Q: What does ML-r²SCAN give for the dilute limit of Si doping in Hf [#194]?
A: The ΔH_sol (elemental solute reference) is -0.59 eV.